Estimated by a model fitted to DFT

At the surrogate HSE06 level, an extra, interstitial Cu atom paired with an extra, interstitial Li atom in zinc-blende ZnS (remark: shallow levels aren't counted) shows a ε(+2/0) referenced to the valence band edge of 2.32 eV.